# Learned estimates of DFT results for possibly hypothetical materials

ML-HSE06 hybrid DFT predicts that the point defect Cr_S in calcium chromium sulfide CaCr2S4 in Imma, #74 (remark: further charges may be stable) has an ε(1+/0) − E_v of 1.07 eV.

ML-HSE06 hybrid DFT gives interstitial P in Ca7GeBi2P4 in C2/c (remark: further charges may be stable) an ε(1+/0) − E_v of 0.34 eV.

ML-HSE06 hybrid DFT gives the point defect S_As in magnesium tin arsenide MgSnAs2 in I-42d, #122 (remark: further charges may be stable) an ε(1+/0) − E_v of 1.13 eV.

ML-r2SCAN with HSE06 band edges predicts that the point defect Vac_O in Sn2O(SeN2) in Pccn, #56 (remark: further charges may be stable) has an ε(1+/0) − E_v of 0.51 eV.

ML-DD-RSH-CAM gives the point defect Si_Ga in indium gallium nitride InGa7N8 in Cm, #8 (remark: further charges may be stable) an ε(1+/0) − E_v of 3.08 eV.

ML-r2SCAN with HSE06 band edges gives interstitial H in BiMgVO5 in P21/c (remark: further charges may be stable) an ε(1+/0) − E_v of 3.05 eV.

ML-HSE06 hybrid DFT gives Al on Zn's site in BaZnO2 in P3121 (remark: further charges may be stable) an ε(1+/0) − E_v of 3.95 eV.

ML-HSE06 hybrid DFT gives the point defect H_i in yttrium scandium selenide YSc3Se6 in P21/m, #11 (remark: further charges may be stable) an ε(1+/0) − E_v of 1.12 eV.

ML-r2SCAN with HSE06 band edges predicts that the point defect Ba_K in potassium magnesium phosphide KMg4P3 in Cmcm, #63 (remark: further charges may be stable) has an ε(1+/0) − E_v of 2.13 eV.

ML-HSE06 hybrid DFT predicts that the point defect In_Cd in cadmium zinc telluride CdZnTe2 in R3m, #160 (remark: further charges may be stable) has an ε(1+/0) − E_v of 1.68 eV.

ML-HSE06 hybrid DFT gives the point defect Se_i in copper niobium selenide in P-43m, #215 (remark: further charges may be stable) an ε(1+/0) − E_v of 0.36 eV.

ML-HSE06 hybrid DFT predicts that the point defect H_i in rubidium silver niobium sulfide Rb2AgNbS4 in Fddd, #70 (remark: further charges may be stable) has an ε(1+/0) − E_v of 1.81 eV.

ML-r2SCAN+rVV10 with HSE06 band edges gives the point defect Se_Mn in lanthanum manganese selenide La2Mn2Se5 in Ima2, #46 (remark: further charges may be stable) an ε(1+/0) − E_v of 0.31 eV.

ML-r2SCAN+rVV10 with HSE06 band edges predicts that the point defect Mo_V in vanadium(V) oxide in C2/m, #12 (remark: further charges may be stable) has an ε(1+/0) − E_v of 2.53 eV.

ML-HSE06 hybrid DFT predicts that Mg on Ge's site in Ta3Al4GaGe2O19 in C2/m (remark: further charges may be stable) has an ε(1+/0) − E_v of 0.53 eV.

ML-DD-RSH-CAM gives the point defect N_P in In4AsP3 in P-43m, #215 (remark: further charges may be stable) an ε(1+/0) − E_v of 0.01 eV.